Machine-learning estimates, not calculations

Q: What does surrogate r2SCAN+rVV10 give for Sm2O2S(0001) [P-3m1] covered by ZnS(0001)A [P6_3mc] [4H polytype]?
A: The work of separation is 0.7 J/m².

Task: estimate the surrogate r2SCAN+rVV10 result for Fd-3m PrPt2(110) on Pm-3m TmIn3(110).
Answer: work of separation 2.8 J/m²